Crystal  Space group  Method  Imaginary dielectric function ε_2 (interband only) at 2 eV
tetragonal Al4 Fe1 Y2 Zn3  P-4m2, tetragonal  ML-DFT-r2SCAN  20.0
tetragonal Sb8 Ta1 Ti7 V8  P4/nmm, tetragonal  ML-DFT-r2SCAN  20.0